Estimates, from a fitted model

For each compound: ML-estimated bulk modulus K [GPa]; ML-estimated Young's modulus [GPa]; ML-estimated highest phonon frequency ω_max [cm⁻¹]; ML-estimated melting temperature T_m [K]
KCdCu$_{7}$Se$_{2}$Br$_{9}$O$_{8}$: 22.4, 31.0, 710, 789
V$_{2}$NiAsP: 160, 216, 430, 1519
Fe$_{4}$NiSb$_{12}$Pd$_{6}$: 113, 128, 250, 1110
YMg12C4: 68, 104, 480, 1308
Ba$_{7}$CuO$_{8}$: 78, 91, 440, 1789
CeSc: 34.0, 46.0, 200, 1141
Ga$_{7}$PO$_{13}$: 164, 175, 1100, 1750
CoH$_{2}$MoO$_{5}$ (C2/c): 52, 62, 2300, 943
Te$_{0.03}$W$_{0.97}$O: 237, 235, 540, 2015
Ca2PO4: 93, 119, 1000, 2047
LaSb$_{0.05}$Ta$_{0.95}$O$_{4}$: 142, 166, 860, 2078
Mo$_{3}$O$_{4}$ (P6$_{3}$/m): 141, 144, 680, 1631
LiTmC (P-62m): 88, 141, 600, 1738
CdTaSe3: 45.8, 55, 260, 1242
Ni$_{2}$Cr$_{2}$O$_{7}$: 92, 127, 920, 1343
TbHo$_{7}$O$_{12}$ (I2$_{1}$2$_{1}$2$_{1}$): 147, 176, 610, 2563
BaBiGaY2O7: 115, 139, 700, 1751
Nb3O9Sc: 153, 195, 890, 1865
LiMg3F7: 84, 116, 600, 1277
Cu$_{2}$N$_{2}$: 89, 74, 880, 909
SnBi2: 41.1, 41.1, 110, 504
Ta$_{0.75}$Pd$_{0.25}$ (Im$\bar{3}$m): 225, 244, 230, 2265
AlBV: 178, 330, 730, 2086
Ho$_{0.4}$Bi$_{0.6}$YTeSe$_{2}$: 45.5, 62, 200, 1558
Ni$_{0.42}$Sr$_{0.58}$H$_{2}$SO$_{5}$: 55, 70, 2700, 942
Na$_{0.83}$Rb$_{0.17}$MgF$_{3}$: 72, 99, 560, 1215
Sr$_{4}$LaMn$_{3}$O$_{12}$: 134, 166, 710, 1846
SmZn$_{2}$Sb$_{2}$: 58, 68, 190, 1230
RbHgBr$_{3}$: 19.2, 22.2, 190, 611
Co$_{3}$Al$_{2}$Ge$_{3}$O$_{12}$: 185, 228, 860, 1779
AgAs$_{3}$O$_{12}$Zn$_{4}$: 97, 90, 920, 1265
RbCa6Al3Pt6: 74, 83, 320, 1492